Surrogate-model predictions for known or invented materials

With ML-r2SCAN meta-GGA, we obtain for CuPd in Pmma, orthorhombic a phonon free energy F$_{ph}$(100 K) of 23.2 meV per atom.
With ML-r2SCAN meta-GGA, we obtain for FePd2Ru in I-4m2 a width of the hyperbolic region of 0.000 eV.